Neural-network predictions:

Calculations on crystalline Nb3ZrC4 on amorphous hafnium silicate, interfacial oxygen 2 nm⁻² with ML-r²SCAN (remark: a learned potential made the glass; this method failed a lab check) yield a WF_eff of 5.2 eV.
With ML-HSE, we obtain for bandylite (CuBO4H4Cl) an optical permittivity ε_opt of 2.8.
With ML-HSE, we obtain for the (110) surface of La2FeCu2GeSe7 in Pmn21 (from the bulk band edges) an ionisation energy of 5.6 eV.
Calculations on ordered TiTa0.5Nb1.5 in P-1 with ML-r²SCAN yield an unscreened plasma frequency of 4.2 eV.